ML-HSE06 hybrid DFT predicts that Al replacing Ti (AlTi) in MgTiRhGa in #216 (remark: further charges may be stable) has a transition level above valence band (0/-1) of 0.07 eV. ML-r2SCAN with HSE06 band edges predicts that Ta₃B₄ on top of O-terminated diamond(111) (remark: this method failed a lab check) has an electron barrier of 3.61 eV. ML-r2SCAN meta-GGA predicts that the (011̄) facet of CaAl₂SiS₆ in #1 has an ionization energy of 6.17 eV. ML-r2SCAN meta-GGA predicts that the (101̄2) facet of CdSi₂Zr₂N₃ in #194 has a work function of 3.71 eV. ML-r2SCAN+rVV10 with HSE06 band edges predicts that a fcc Au(111) contact to rhombohedral RbNdO₂(0001) (remark: this method failed a lab check; 4f levels left out) has an electron barrier of 4.13 eV. ML-r2SCAN meta-GGA predicts that Sc₄ZnPt₂Au in #166 has a predicted band gap of 0.00 eV. ML-r2SCAN meta-GGA gives non-crystalline tantalum niobium aluminum oxide (Ta₀.₆Nb₀.₂₂Al₀.₁₈O₂.₃₂) (remark: a learned potential made the glass) a static dielectric constant of 16.5. ML-r2SCAN meta-GGA predicts that BaAgZn₂ in #160 has a formation energy of -0.22 eV per atom. ML-r2SCAN with HSE06 band edges predicts that Hf2Ni on F-terminated diamond(110) (remark: this method failed a lab check) has an electron barrier of 0.79 eV. ML-r2SCAN+rVV10 gives the (0001) facet of Rb₄La₃AcSe₈ in #166 a surface energy of 0.49 J/m². ML-r2SCAN+rVV10 predicts that CdTl₃AsSe₄ in #20 has a static dielectric constant of 24.2. ML-r2SCAN meta-GGA gives Sr₂Pd₆SiB in #65 a plasma frequency of 3.45 eV. ML-r2SCAN+rVV10 predicts that (NH₄)₄HgCl₆ in #128 has an electron effective mass of 0.56 electron masses. ML-r2SCAN meta-GGA predicts that non-crystalline SiLaTaON (30 at.% Si, 4.5 at.% La, 3 at.% Ta, 39.4 at.% O and 23.1 at.% N) (remark: a learned potential made the glass) has a formation energy of -2.24 eV/atom. ML-r2SCAN+rVV10 with HSE06 band edges gives Ir(111) on a KCl(110) substrate an electron barrier of 3.27 eV. ML-r2SCAN meta-GGA predicts that amorphous S83Mg17 oxide (remark: a learned potential made the glass) has a formation energy of -2.16 eV/atom. ML-HSE06 hybrid DFT gives Na₂Cu₂SrSe₄ in #12 a predicted band gap of 0.00 eV. ML-r2SCAN meta-GGA predicts that LaHf₂AlO₅ in #25 has a shear modulus of 102 GPa. an ML model of the study of adsorption in HSE06+D4 (starting from r2SCAN's structures) predicts that the (001) facet of Nb₅Mo₄Pt in #123 has an adsorption energy of O by HSE06+D4 of -2.15 eV. ML-r2SCAN meta-GGA predicts that Sc₃CoC₄ on top of 6H-SiC(0001̄) has an interface energy of 1.49 J/m². ML-r2SCAN meta-GGA gives Sr₂SnAu₇ in #115 a plasma frequency of 4.39 eV. ML-HSE06 + SOC predicts that the interface of InAs with In₀.₀₆₂₅Ga₀.₉₃₇₅As₀.₂₅Sb₀.₇₅ on In₀.₂₅Ga₀.₇₅Sb(001) (remark: this method failed a lab check) has a hole barrier from the first layer into the second of -0.49 eV. ML-r2SCAN meta-GGA gives Na₂CaPaS₄ in #10 an electron effective mass of 3.6 electron masses. an ML model of a dielectric-dependent hybrid + SOC gives the interface of Na₀.₅Ag₀.₅TaO₃ with AgSbO₃ on AgTaO₃(001) (remark: this method failed a lab check) an electron barrier from the first layer into the second of -2.35 eV. ML-r2SCAN meta-GGA gives the (212) facet of CrTc₃ in #131 a work function of 4.42 eV. ML-r2SCAN+rVV10 predicts that the (112̄0) facet of In₄AsP₃ in #186 has a surface energy of 0.72 J/m². ML-r2SCAN+rVV10 gives the Ca₂CuO₂Cl₂ bilayer (remark: this method failed a lab check) a work of separation of 0.308 J/m². ML-r2SCAN meta-GGA gives the (011) surface of RbPaWO6 in Imma an ionization energy of 5.41 eV. ML-r2SCAN with HSE06 band edges gives ErS on AlGaN2(000-1) (remark: this method failed a lab check; 4f levels left out) an electron barrier of 1.35 eV. ML-HSE06 + SOC gives the interface of AlGaN (Al content 12.5%) with In₀.₁₂₅Al₀.₄₃₇₅Ga₀.₄₃₇₅N on GaN(101̄0) (remark: this method failed a lab check) a hole barrier from the first layer into the second of 0.07 eV. ML-r2SCAN meta-GGA gives the (101̄0) facet of Ca₃GeO in #194 a surface energy of 0.93 J/m². ML-HSE06 hybrid DFT predicts that the (0001) facet of Tl₄Ge₇S₃ in #164 (from the bulk band edges) has an ionization energy of 3.82 eV.